{"formula": "O7Sr3Ti2", "sg": "I4/mmm", "case": "point defect Ti_i", "xc": "ML-DD-RSH-CAM", "remark": "further charges may be stable", "transition level above valence band (+1/0) [eV]": 4.5}
{"formula": "HfSnO4", "sg": "Cmmm", "case": "Cd on Hf's site", "xc": "ML-DD-RSH-CAM", "remark": "further charges may be stable", "transition level above valence band (+1/0) [eV]": 1.2}
{"formula": "LaRb3Se3", "sg": "P21/m", "case": "point defect Rb_Se", "xc": "ML-r2SCAN+rVV10 with HSE06 band edges", "remark": "further charges may be stable", "transition level above valence band (+1/0) [eV]": 2.5}
{"formula": "HfNiO4", "sg": "P2/c", "case": "point defect Va_O", "xc": "ML-DD-RSH-CAM", "remark": "further charges may be stable", "transition level above valence band (+1/0) [eV]": 1.5}
{"formula": "In3Sc2Se6Y", "sg": "C2/m", "case": "point defect Ti_Y", "xc": "ML-hybrid DFT (HSE06)", "remark": "further charges may be stable", "transition level above valence band (+1/0) [eV]": 0.0}
{"formula": "Nb2O9Sr4", "sg": "P63/m", "case": "point defect Va_O", "xc": "ML-DD-RSH-CAM", "remark": "further charges may be stable", "transition level above valence band (+1/0) [eV]": 4.9}
{"formula": "O2Te", "sg": "P212121", "case": "point defect I_Te", "xc": "ML-hybrid DFT (HSE06)", "remark": "further charges may be stable", "transition level above valence band (+1/0) [eV]": 2.5}
{"formula": "GaNOZn", "sg": "Pmn21", "case": "point defect C_O", "xc": "ML-r2SCAN with HSE06 band edges", "remark": "further charges may be stable", "transition level above valence band (+1/0) [eV]": 0.8}
{"formula": "Bi2Se3", "sg": "C2/m", "case": "point defect Zr_Bi", "xc": "ML-r2SCAN+rVV10 with HSE06 band edges", "remark": "further charges may be stable", "transition level above valence band (+1/0) [eV]": 0.8}
{"formula": "O4Sn2Ti", "sg": "P42/mbc", "case": "point defect C_O", "xc": "ML-r2SCAN with HSE06 band edges", "remark": "further charges may be stable", "transition level above valence band (+1/0) [eV]": 0.6}
{"formula": "ordered Mg0.25Cd0.75Te", "sg": "P-43m", "case": "point defect Cd_i", "xc": "ML-r2SCAN+rVV10 with HSE06 band edges", "remark": "further charges may be stable", "transition level above valence band (+1/0) [eV]": 1.7}
{"formula": "HgCdTe2", "sg": "P3m1", "case": "Pm on Hg's site", "xc": "ML-hybrid DFT (HSE06)", "remark": "further charges may be stable; 4f levels left out", "transition level above valence band (+1/0) [eV]": 0.6}